Estimated by a model fitted to DFT

We ran estimated r²SCAN+rVV10 on a B1 HoS(100)/orthorhombic InGaN2(010) [wurtzite (10-10)] stack (remark: this method failed a lab check: work of separation) and found that its interfacial work of separation is 1.87 J/m2.

When a hexagonal TaB2(0001)/cubic CoSi2(110) stack is calculated with estimated r²SCAN+rVV10, the interfacial work of separation is 4.94 J/m2.

We ran estimated r²SCAN+rVV10 on an orthorhombic LaRh(010)/tetragonal Ta2B(001) stack and found that its interfacial work of separation is 3.07 J/m2.

When Fm-3m SrTe(100) on P21/c Ba3P14(010) is calculated with estimated r²SCAN+rVV10, the interfacial work of separation is 0.29 J/m2.

We ran estimated r²SCAN+rVV10 on R-3c NdAlO3(10-14) on Fm-3m LiI(100) and found that its interfacial work of separation is 0.57 J/m2.

When a cubic NiAl(110)/hexagonal Sc5Si3(0001) stack is calculated with estimated r²SCAN+rVV10, the interfacial work of separation is 2.49 J/m2.

When a cubic Fe(110)/cubic Na2S(111) stack is calculated with estimated r²SCAN+rVV10 (remark: this method failed a lab check: work of separation), the interfacial work of separation is 0.42 J/m2.

When a cubic RbF(100)/tetragonal Cu2S(101) stack is calculated with estimated r²SCAN+rVV10, the interfacial work of separation is 0.4 J/m2.